Machine-learning estimates, not calculations

Calculations on the B_Be-Li_i pair in wurtzite BeO in P63mc with ML-HSE06 yield a binding energy of the neutral pair of 4 eV.
With surrogate HSE06, we obtain for the first-neighbour pair formed by substitutional Be on the In site and substitutional Mg on the In site in bixbyite In2O3 a fixed-charge binding energy (q = +2) of 0.83 eV.